Values estimated by a neural network for possibly hypothetical materials (not first-principles results):

With ML-r2SCAN+rVV10 with HSE06 band edges, we obtain for Fm-3m CaS(100) on R-3m Bi2Se3(0001) a valence band offset ΔEv (positive if lower in the substrate) of 0.25 eV. Calculations on RbBi3In7SbS18 (Pm) with ML-HSE06+D3 yield a predicted band gap of 1.73 eV.